# Output of a DFT surrogate

With ML-r2SCAN+rVV10 with HSE06 band edges, we obtain for a BN(0001) [P63/mmc]/BaMg2As2(10-11) [P-3m1] stack a CBO (film relative to the substrate) of 0.78 eV.